Machine-learning estimates, not calculations

tetragonal BaTiO3 (100) covered by hexagonal close-packed Lu (10-10) by ML-estimated r2SCAN+rVV10 (remark: this method failed a lab check: work of separation) => ideal work of separation (W_sep) 2.8 J/m²
orthorhombic SrBi2Ta2O9 (100) covered by orthorhombic Sr2Nb2O7 (010) by ML-estimated r2SCAN+rVV10 => ideal work of separation (W_sep) 0.8 J/m²
Pm-3m ScPd3(111) on P42/mnm SnO2(101) by ML-estimated r2SCAN+rVV10 (remark: this method failed a lab check: work of separation) => ideal work of separation (W_sep) 2.5 J/m²
cubic Ge (100) covered by monoclinic CuAl (10-1) by ML-estimated r2SCAN+rVV10 (remark: this method failed a lab check: work of separation) => ideal work of separation (W_sep) 2.4 J/m²
face-centered cubic Pd (100) covered by orthorhombic Y3Ge5 (010) by ML-estimated r2SCAN+rVV10 => ideal work of separation (W_sep) 3.5 J/m²
orthorhombic NiGe (001) covered by tetragonal TaAs (001) by ML-estimated r2SCAN+rVV10 => ideal work of separation (W_sep) 3 J/m²
B32 LiGa (110) covered by hexagonal MoC (10-10) by ML-estimated r2SCAN+rVV10 => ideal work of separation (W_sep) 2.7 J/m²
γ-Ni (110) covered by hexagonal PtSb (10-11) by ML-estimated r2SCAN+rVV10 => ideal work of separation (W_sep) 3.1 J/m²
tetragonal Dy2O2Te (101) covered by rhombohedral Bi3Se4 (0001) by ML-estimated r2SCAN+rVV10 (remark: this method failed a lab check: work of separation) => ideal work of separation (W_sep) 0.5 J/m²
γ-Ni (110) covered by hexagonal Co (0001) by ML-estimated r2SCAN+rVV10 => ideal work of separation (W_sep) 3.9 J/m²
hexagonal GaS (0001) covered by GaSe (0001) [P6_3/mmc] by ML-estimated r2SCAN+rVV10 => ideal work of separation (W_sep) 0.3 J/m²
orthorhombic LaYO3 (001) covered by orthorhombic CrSBr (001) by ML-estimated r2SCAN+rVV10 => ideal work of separation (W_sep) 0.3 J/m²
Pnma Pd3B(001) on Pm-3m VIr3(100) by ML-estimated r2SCAN+rVV10 => ideal work of separation (W_sep) 4.5 J/m²
P63/m Nb3Se4(11-20) on P-3m1 La2O3(0001) by ML-estimated r2SCAN+rVV10 (remark: this method failed a lab check: work of separation) => ideal work of separation (W_sep) 0.7 J/m²
CsCl-type TiRe (100) covered by cubic YZn (100) by ML-estimated r2SCAN+rVV10 => ideal work of separation (W_sep) 4.1 J/m²
Fm-3m Al(100) on P6/mmm Li3N(11-20) by ML-estimated r2SCAN+rVV10 (remark: this method failed a lab check: work of separation) => ideal work of separation (W_sep) 2 J/m²